compound, functional, free energy of segregation to grain boundaries [eV]
Ti in the Ir matrix (T = 900 K), ML-r2SCAN, -0.2